Source of all values: a machine-learned model estimating the named method's output, not calculations or measurements. Some random noise has been added.

Method: surrogate r2SCAN+rVV10; property: relaxed interfacial work of separation; structure: Nb(110) on anti-CdI2-type Ta2C(01-11) with a sheet density of 1.3e15 O atoms per cm² where the two meet (remark: this method has passed no lab check, and failed one on pairs that react); value: 2.7 J m-2.
Method: surrogate DFT-HSE06; property: total association energy (energy released when the vacancy and all dopants come together, all species neutral); structure: the AsSi2V cluster in diamond-cubic Ge (#227); value: 1.3 eV.
Evaluating the relaxed work of separation (cost per unit area of detaching the film, with the impurity on the more favourable face) for SiO2(111) (α-cristobalite type) coated with W(110), with P at 2.9 atoms per nm² at the boundary (remark: not checked against measurements) with surrogate DFT-r2SCAN gives about 0.3 J m-2.
In the case of an interface between TaSi2 and Ge(111) containing an extra Au atom between lattice sites (remark: an idealized interface), the minimum segregation energy (interface minus semiconductor interior, at the most favourable site) from surrogate DFT-r2SCAN is about -2.57 eV.
Result for substitutional Mg on the Si site at the Lu/SiGe(001) interface (remark: an idealized interface), surrogate DFT-r2SCAN level, solute segregation energy (energy with the dopant at its preferred interface site less that with it in the semiconductor): -0.4 eV.
This section concerns P on O's site next to interstitial Ru in monoclinic ZrO2 (P21/c), whose pair binding energy for neutral pair from neutral constituents (positive = bound) in surrogate DFT-HSE06 is 3.9 eV.
The surrogate r2SCAN+rVV10 data give the work of separation (relaxed, with the impurity staying on whichever surface gives the lower energy) for Bi(0001) on ZrO2(101) (tetragonal zirconia type) with 8.1 atoms of Mn per square nanometre between them (remark: this method failed a lab check: a work of adhesion's change between two substrates) as 0.87 J m-2.
According to surrogate DFT-r2SCAN, the segregation energy per atom (most stable interface position minus a position inside the semiconductor) for a substitutional Sn atom at the interface of Er5Si3 on Si(001) (remark: an idealized interface) equals -0.22 eV.
The relaxed work of separation (cost per unit area of detaching the film, with the impurity on the more favourable face) obtained with surrogate DFT-r2SCAN for the Ta(110)/rock salt-type BaO(110) boundary decorated with O at a coverage of 0.41 ML (remark: not checked against measurements) is about 1.3 J m-2.
For reference, the surrogate DFT-HSE06 binding energy (positive if they attract) (between neutral defects) for a complex of O at the N position and In at the Al position (O_N–In_Al) in wurtzite AlN is 1.3 eV.
Checked the surrogate DFT-HSE06 neutral-pair binding energy for ML WS2 containing Zn substituting for W and a single H atom replacing S as nearest neighbours and got 1.7 eV.
With the surrogate DFT-HSE06 functional, the binding energy (positive if they attract) (between neutral defects) for the Ru-Zn pair (Ru_Ge–Zn_i) in α-germanium works out to 1.9 eV.
Surrogate DFT-r2SCAN | one N atom in an interstitial position at the plane of contact between Ta and Si(110) (remark: an idealized interface) | segregation energy (best interface site versus semiconductor bulk, negative values favour pile-up) | -2.0 eV
Based on surrogate DFT-HSE06, the complex binding energy for neutral defects (energy released on pairing) for F on the O site complexed with Se on the O site (F_O–Se_O) in bixbyite indium sesquioxide is estimated at 0.2 eV.
We consider the interface between Ru(0001) and delafossite-type PdCoO2(01-12) containing C at 2.9 atoms per nm² (remark: this method has passed no lab check, and failed one on pairs that react), for which the surrogate r2SCAN+rVV10 relaxed work of separation (impurity left on the energetically preferred surface) is about 2.4 J m-2.
